# Values estimated by a neural network for known or invented materials

formula & theory & remark & electron barrier [eV] \\
\hline
cubic SrF$_{2}$(110) with a cubic VN(100) overlayer, coincidence cell 2 & ML-r²SCAN+rVV10 with HSE06 band edges & this method failed a lab check & 2.73 \\